{"compound": "bilayer Cu₃Se₂O₆Cl₂", "method": "ML-r2SCAN+rVV10", "remark": "this method failed a lab check", "energy per unit area required to separate the layers [J/m²]": 0.270}
{"compound": "AlCrO4", "space_group": "C2/m", "system": "Al migration by the interstitial mechanism, charge: 3, path: the easiest", "method": "ML-r2SCAN+U on a learned potential's paths", "migration barrier [eV]": 0.64}
{"compound": "interface of KNbO₃ with Sr₀.₅Pb₀.₅TiO₃ grown on Sr₀.₅Pb₀.₅Sn₀.₂₅Ti₀.₇₅O₃(001)", "method": "an ML model of a dielectric-dependent hybrid + spin-orbit coupling", "remark": "this method failed a lab check", "barrier height for electrons going from KNbO₃ to Sr₀.₅Pb₀.₅TiO₃ [eV]": 0.63}
{"compound": "orthorhombic K₃Sn₃Hg₉BRu₃", "space_group": "Pbam", "method": "ML-r²SCAN", "estimated E_gap [eV]": 0.00}